Sc4Pt3Zn2 (Pmn21) | ML-DFT (r2SCAN) | lowest plasmon energy 13 eV
hexagonal CaHf₂Zn₂ (P6̄m2) | ML-DFT (r2SCAN) | energy width ΔE of the hyperbolic window 0.00 eV
monoclinic Ta₂TePd₂Se₅ (C2/m) | ML-r2SCAN+rVV10 | V/N 23 A^3/atom
orthorhombic Sc₃Rh₃Si₈ (Immm), (010)-oriented surface | ML-DFT (r2SCAN) | scalar surface stress ½ Tr f (positive if tensile) 1.6 N/m
Al5P3O3 (Pmm2), at 300 K | ML-DFT (r2SCAN) | ω at 50% κ_ph accumulation 82 cm^-1
Ra24ZrSn7O40 (I-4m2) | ML-hybrid DFT (HSE06) | V/N 19 A^3/atom
tetragonal Na₂KHfOF₅ (I4mm) | ML-DFT (r2SCAN) | electron DOS mass m_de 0.6 m_e
AuGaHfO5 (P4212) | ML-DFT (r2SCAN) | density ρ 8.8 g/cm³
monoclinic Ge₈H₁₆KAs₆S₂ (C2/c) | ML-r2SCAN+rVV10 | predicted E_g^dir (with SOC) 2.2 eV
tetragonal Ag₄Zn₅In (P4/mmm) | ML-DFT (r2SCAN) | spin-orbit-corrected cohesive energy E_coh 2.1 eV per atom
La2HfO5 (Pnma), at 300 K | ML-DFT (r2SCAN) | phonon thermal conductivity (κ_ph) 3.4 W m⁻¹ K⁻¹
monoclinic Sr₇Ta₂Zn₃Sb₃N₇ (P2₁/m), T = 300 K | ML-r2SCAN+rVV10 | phonon thermal conductivity (κ_ph) 2.4 W m⁻¹ K⁻¹
C20H14Cl2N2 (P-1) | ML-r2SCAN+rVV10 | cohesive energy (E_coh) 5.3 eV per atom
rhombohedral RbLiGa₂Br₈ (R3̄) | ML-r2SCAN+rVV10 | predicted E_g^dir (with SOC) 3.9 eV
monoclinic Dy₂AgGa₃ (Cm) | ML-DFT (r2SCAN) (remark: 4f moments left out) | magnetic moment per atom 0.00 Bohr magnetons per atom
Sn(100) on Si3N4(10−10) (β-silicon nitride structure) | ML-r2SCAN+rVV10 (remark: this method failed a lab check) | Young contact angle θ_Y 2 °
tetragonal CaS₄ (P4₁2₁2), F(S), at the allowed chemical potentials that minimize its formation energy | ML-r2SCAN with HSE06 band edges (remark: further charges may be stable) | formation energy at the VBM for charge state +1 1.1 eV
trigonal Cu₂NiBi₆ (P3̄1m) | ML-DFT (r2SCAN) | predicted E_gap with SO coupling 0.0 eV
orthorhombic V₂CrSn₂Cl₁₀F₄ (Immm) | ML-r2SCAN+U | predicted volume deformation potential of the minimum direct band gap 1.0 eV
tetragonal Zr₅TlCr₂O₅ (I4/mmm) | ML-r2SCAN+rVV10 | wavelength at the reflectance minimum 570 nm
cubic KNiBO₃ (P2₁3) | ML-r2SCAN+U | maximum spin moment within an atomic sphere 1.6 Bohr magnetons
Rh2NiAl (P4/mmm) | ML-DFT (r2SCAN) (remark: probably metallic, and in good metals electrons carry most of the heat) | minimum lattice thermal conductivity κ_min 1.3 W m⁻¹ K⁻¹
Hf2CuNi2Sb6Pt10 (I-4) | ML-DFT (r2SCAN) | DOS at E_F 0.44 per eV per atom